Crystal	Symmetry	Method	Result
NaPbO2	C2/m	ML-r²SCAN+U shifted to the HSE06 gap	long-wavelength limit of the optical refractive index n∞ 2.2
orthorhombic CCrMo2	Immm, orthorhombic	ML-r²SCAN	negative ratio of transverse to axial strain 0.26
tetragonal CuAlSe2 (101)/monoclinic AlGa3N4 (010) [wurtzite (11-20)] interface	-	ML-r²SCAN+rVV10	minimum distance across the interface d_min 1.8 Å
monoclinic Hf2GaSn	P2_1/m, monoclinic	ML-r²SCAN	real part of the relative permittivity at 633 nm 5